FrNa2F3 (I4/mmm), (100) surface, from the bulk band edges; ML-r²SCAN; ionization potential 6.05 eV
carbon (C) (P6₃/mmc, no. 194), dilute O at a substitutional site; ML-r2SCAN+rVV10; heat of solution ΔH_sol from the pure element 3.23 eV